Estimated by a model fitted to DFT

Q: What does ML-predicted r²SCAN+rVV10 give for Fd3̄m LiZn(100) on R3̄m RbSmO₂(0001) (remark: this method failed a lab check: work of separation)?
A: The ideal work of separation is 0.33 J/m2.

Q: What does ML-predicted r²SCAN+rVV10 give for Pnma platinum silicide (100) on P2₁/c Co₂Al₉(011)?
A: The ideal work of separation is 3.4 J/m2.

Task: estimate the ML-predicted r²SCAN+rVV10 result for P6₃/mmc AuSn(101̄1) on Fm3̄m sodium sulfide (111) (remark: this method failed a lab check: work of separation).
Answer: ideal work of separation 0.7 J/m2

Q: What does ML-predicted r²SCAN+rVV10 give for Pm3̄m Ti₃AlC(100) on Fm3̄m Co₂FeGa(111)?
A: The ideal work of separation is 4.51 J/m2.

Q: What does ML-predicted r²SCAN+rVV10 give for Amm2 barium titanate (100) on P4₂/m palladium sulfide (001)?
A: The ideal work of separation is 1.03 J/m2.

Task: estimate the ML-predicted r²SCAN+rVV10 result for P6₃/mmc Zr₂InN(101̄0) on P6/mmm scandium diboride (101̄1).
Answer: ideal work of separation 1.72 J/m2

Task: estimate the ML-predicted r²SCAN+rVV10 result for C2/m tantalum diarsenide (101̄) on Cmcm SrSn(010).
Answer: ideal work of separation 1.11 J/m2

Q: What does ML-predicted r²SCAN+rVV10 give for I4/m Ti₄O₅(101) on C2/c Ta₆S(001)?
A: The ideal work of separation is 3.79 J/m2.

Task: estimate the ML-predicted r²SCAN+rVV10 result for Cmcm LaRh(111) on Pm-3m Ti3AlN(110).
Answer: ideal work of separation 3.23 J/m2

Task: estimate the ML-predicted r²SCAN+rVV10 result for R3m germanium telluride (112̄0) on I4₁/a calcium tungstate (101).
Answer: ideal work of separation 0.42 J/m2

Q: What does ML-predicted r²SCAN+rVV10 give for Fm3̄m actinium dihydride (111) on Ibam V₆Si₅(011)?
A: The ideal work of separation is 1.79 J/m2.

Q: What does ML-predicted r²SCAN+rVV10 give for Fm3̄m ytterbium(100) on P4/nmm calcium hydride bromide (001) (remark: this method failed a lab check: work of separation)?
A: The ideal work of separation is 0.38 J/m2.